Sr2TaPdO6 [I4/m] | ML-r²SCAN+U | predicted band gap including spin-orbit coupling: 0.51 eV